Formula; Space group; Case; Theory; Remark; Result
cobalt distannide–α-Ga₂O₃ (0001) interface; -; -; ML-DFT-r2SCAN; -; interface energy 0.94 J/m^2
TlPtPb (110); F4̄3m; -; ML-DFT-r2SCAN; -; surface energy per unit area 0.56 J/m^2
amorphous 25Ta₂O₅–51.2MgO–23.8TiO₂ (mol%); -; -; ML-r2SCAN+rVV10; a learned potential made the glass; modulus of elasticity 112 GPa
HfFe₂SiC; Cmcm; -; ML-DFT-r2SCAN; -; elastic shear modulus 96 GPa
amorphous Zr₀.₆₇Pb₀.₃₃O₀.₆₆₈N₀.₆₆₈; -; -; ML-DFT-r2SCAN; a learned potential made the glass; total dielectric constant (electronic + ionic) 28.6
ZrLaO2; P4/mmm; (110) surface; an ML model of the study of adsorption in HSE06 (starting from r2SCAN's structures); -; HSE06-calculated fluorine adsorption energy ΔE_F -2.71 eV
MgGaBi2; P4/mmm; (212) surface; ML-DFT-r2SCAN; -; work function φ 4.05 eV
Sb₂OS₂; C2/m; -; ML-r2SCAN+rVV10; -; elastic shear modulus 18.6 GPa
Ba₃B₂Sb₄; Pnma; -; ML-HSEsol; without LO-TO splitting; maximum zone-center phonon frequency (no LO-TO splitting) 845 cm-1
interface between Ru₃W and a-ZrO₂, with 7 O/nm² at the interface; -; -; ML-DFT-r2SCAN; a learned potential made the glass; work of adhesion Wad for rigid separation 2.37 J/m^2
CaLa₄Y₂; R3̄m; -; ML-DFT-r2SCAN; -; predicted band gap 0.00 eV
BL ThNI; -; -; ML-r2SCAN+rVV10; this method failed a lab check; work of separation 0.277 J/m^2
BaY2O4; Pnma; F on O's site; ML-r2SCAN with HSE06 band edges; further charges may be stable; (+1/0) donor level above the valence band 4.83 eV
Mn₃PbO₆; P6̄2m; -; ML-r2SCAN+U; -; electron effective mass 1.84 m0
Cr; Im-3m; dilute In solute; ML-DFT-r2SCAN; -; solution enthalpy referenced to the pure solute element 1.23 eV
YScZn₂Sn₂ (101̄4); P6₃/mmc; -; ML-DFT-r2SCAN; -; work function φ 4.17 eV
amorphous Si₃₀In₁₁Sn₅₉; -; -; ML-r2SCAN with HSE06's shift; "a learned potential made the glass; this method failed a lab check"; predicted optical band gap (Tauc) 0.41 eV
NaAu₂Cl₆; P1̄; -; ML-r2SCAN+U+rVV10; -; ΔHf -0.76 eV per atom
platinum ditelluride/ML zirconium diselenide; -; -; ML-r2SCAN+rVV10 with HSE06 band edges; this method failed a lab check; electron Schottky barrier 0.23 eV
Ni₃PdSi₂; P6/mmm; -; ML-DFT-r2SCAN; -; elastic shear modulus 81 GPa
tantalum carbide–AlGaAs₂ (110) interface; -; -; ML-DFT-r2SCAN; -; interface energy 1.28 J/m^2
Y₀.₅Bi₀.₅GaO₃–Ba₀.₅Pb₀.₅HfO₃ heterointerface (substrate: NaTaO₃(001)); -; -; an ML model of a dielectric-dependent hybrid+SOC; this method failed a lab check; valence band offset of Y₀.₅Bi₀.₅GaO₃ with respect to Ba₀.₅Pb₀.₅HfO₃ 0.31 eV
Li₆Cu₄V₅Sn₄BS₂₀ (110); I4̄; -; ML-DFT-r2SCAN; -; ionization energy 5.02 eV
LaGaAl₂; Ama2; -; ML-DFT-r2SCAN; -; bulk modulus 68 GPa